{"formula": "amorphous Si52Al25Nb23 oxide", "xc": "ML-r²SCAN+rVV10", "remark": "a learned potential made the glass", "density [g/cm³]": 2.86}
{"formula": "melt-quenched amorphous silicon calcium boron oxynitride (Ca/(Si+Ca+B) = 0.22, B/(Si+Ca+B) = 0.13, N/(N+O) = 0.2)", "xc": "ML-r²SCAN+rVV10", "remark": "a learned potential made the glass", "density [g/cm³]": 2.57}
{"formula": "melt-quenched amorphous Ta0.7Al0.25B0.05O2.2", "xc": "ML-r²SCAN+rVV10", "remark": "a learned potential made the glass", "density [g/cm³]": 6.51}
{"formula": "melt-quenched amorphous W0.4La0.28P0.18Al0.14O2.28", "xc": "ML-r²SCAN+rVV10", "remark": "a learned potential made the glass", "density [g/cm³]": 5.26}
{"formula": "melt-quenched amorphous Sn0.16Te0.75Se0.09", "xc": "ML-r²SCAN+rVV10", "remark": "a learned potential made the glass", "density [g/cm³]": 5.84}
{"formula": "melt-quenched amorphous Sn0.06Te0.94", "xc": "ML-r²SCAN+rVV10", "remark": "a learned potential made the glass", "density [g/cm³]": 5.86}
{"formula": "amorphous In76Ga14As10 oxide", "xc": "ML-r²SCAN+rVV10", "remark": "a learned potential made the glass", "density [g/cm³]": 6.46}
{"formula": "melt-quenched amorphous Zn0.43Ga0.29Sn0.28O1.43", "xc": "ML-r²SCAN+rVV10", "remark": "a learned potential made the glass", "density [g/cm³]": 5.88}
{"formula": "amorphous Si76B13Zr11 oxide", "xc": "ML-r²SCAN+rVV10", "remark": "a learned potential made the glass", "density [g/cm³]": 2.45}
{"formula": "amorphous Y67Mo27La6 oxide", "xc": "ML-r²SCAN+rVV10", "remark": "a learned potential made the glass", "density [g/cm³]": 5.52}
{"formula": "a-Al0.56Ga0.44", "xc": "ML-r²SCAN", "remark": "a learned potential made the glass", "density [g/cm³]": 4.65}
{"formula": "melt-quenched amorphous In0.63Ge0.25Hf0.07Sn0.05O1.69", "xc": "ML-r²SCAN+rVV10", "remark": "a learned potential made the glass", "density [g/cm³]": 6.48}